Estimates, from a fitted model

Al2Ag4S5 has an ML-estimated work function of 6.35 electron volts.